| crystal | space group | method | imaginary part of the interband dielectric function at 1.25 eV |
|---|---|---|---|
| BaTiBi2 | Fm-3m | ML-r²SCAN | 17.1 |
| CaYAg2P2 | P-3m1 | ML-r²SCAN | 3.62 |
| Li2YNb4ZnGa3 | I23 | ML-r²SCAN | 30.5 |
| CrRhIrAs2 | I-4m2 | ML-r²SCAN | 27.0 |
| La$_2$Ag$_6$Ga$_3$ | No. 189 | ML-r²SCAN | 31.4 |
| Ba$_2$PtSn$_6$ | No. 164 | ML-r²SCAN | 28.9 |
| ScNiCuAl | No. 216 | ML-r²SCAN | 21.7 |
| Zr$_3$V$_3$Sn$_3$Pd$_5$Au$_2$ | No. 139 | ML-r²SCAN | 27.6 |
| Ba$_4$Sr$_2$P$_3$Ir$_6$ | No. 12 | ML-r²SCAN | 17.2 |
| Mg$_4$Au$_2$In | No. 166 | ML-r²SCAN | 31.6 |
| Ca$_2$NbInBOs | No. 216 | ML-r²SCAN | 21.0 |
| Sr$_3$Y$_4$Al$_6$Cu$_3$Ge | No. 1 | ML-r²SCAN | 26.7 |